# A fitted model's guesses for real and hypothetical materials (not simulated directly)

ML-DFT (PBEsol) predicts that WRh₇PtNi₂ in P2 has a resistivity at 300 K of 28.0 μΩ cm.
ML-DFT (r2SCAN) gives FeLiO₂ in Fd3̄m (remark: without LO-TO splitting) a highest zone-center phonon of 595 cm-1.
ML-r2SCAN+rVV10 predicts that the Al(001)/YTaO₄(1̄11) (M′-fergusonite structure) interface (remark: this method failed a lab check) has a work of separation of 0.85 J/m².
ML-r2SCAN with HSE06 band edges gives Se_S in Mg₅SeS₄ in I4/mmm (remark: further charges may be stable) a transition level above valence band (+1/0) of 0.15 eV.
ML-r2SCAN+rVV10 gives Ti₂AlC(0001) (P6₃/mmc) on a Li₂S(111) (Fm3̄m) substrate (remark: this method failed a lab check) a work of separation of 0.90 J/m².
ML-r2SCAN with HSE06 band edges predicts that Cu on Ge(110) (remark: this method failed a lab check) has an electron barrier of 0.52 eV.
ML-r2SCAN+rVV10 predicts that amorphous Si–B–N–H (40 at.% Si, 11 at.% B, 36 at.% N and 13 at.% H, ρ = 2.279 g/cm³) (remark: a learned potential made the glass) has a Young's modulus of 132 GPa.
ML-DFT (r2SCAN) predicts that the (210) facet of InZnSr₂ in Fm3̄m has a work function of 2.83 eV.
ML-r2SCAN+U gives the (001) facet of ZnCaCuV₂O₈ in P1̄ a surface energy of 0.72 J/m2.
ML-r2SCAN+rVV10 with HSE06 band edges gives Imma Zn2SnO4(100) [spinel (110)] on I4/mmm SrO2(001) a valence offset (film less substrate) of -0.35 eV.
an ML model of a learned potential gives amorphous Si54.5Al40.5Y5 oxynitride with 17% N a density of 2.77 g/cm³.
ML-DFT (r2SCAN) gives Mg_Ga in GaAs in F4̄3m (remark: further charges may be stable) a transition level above valence band (0/-1) of 0.03 eV.
ML-DFT (r2SCAN) predicts that Fe₂₁CuBi₃P₆Pt in I4/mmm has a bulk modulus of 107 GPa.
ML-DFT (r2SCAN) gives Sn₅Au₈PtZn₉Ge₄ in I4̄m2 a formation energy of -0.15 eV/atom.
ML-r2SCAN+rVV10 with HSE06 band edges gives TlErS₂(0001) (R3̄m) on RbBr(100) (Fm3̄m) (remark: 4f levels left out) a valence offset (film less substrate) of 2.60 eV.
ML-DFT (r2SCAN) predicts that V_O⁰ in AlGdO₃ in I4/mcm (O-rich) has a formation energy of 6.85 eV.
ML-DFT (r2SCAN) gives Hf2Ga on ZnSe(001) an interface energy of 0.00 J/m².
ML-DFT (r2SCAN) gives the (100) facet of LiSiC₂ in P4̄n2 an ionization potential of 3.51 eV.
ML-DFT (r2SCAN) predicts that amorphous Sn₀.₅Zn₀.₂₆Al₀.₂₄O₁.₆₂ (remark: a learned potential made the glass) has a static dielectric constant of 13.2.
ML-DFT (r2SCAN) predicts that the (112̄0) facet of Fe₈Mo₃Ta in P3m1 has a surface energy of 2.80 J/m2.
ML-r2SCAN+D4 gives the (001) facet of YScSe₃ in P2₁/m a surface energy of 0.48 J/m2.
ML-r2SCAN0 predicts that NaScF4 in P4/nbm has a static dielectric constant of 8.0.
ML-r2SCAN+rVV10 predicts that amorphous Ta₀.₄₈La₀.₃₇Sc₀.₁₅O₁.₉₈ (remark: a learned potential made the glass) has a Young's modulus of 93 GPa.
ML-r2SCAN+rVV10 with HSE06 band edges gives MgO(100) (Fm3̄m) covered by CuAu(110) (P4/mmm) (remark: this method failed a lab check) an electron barrier of 3.73 eV.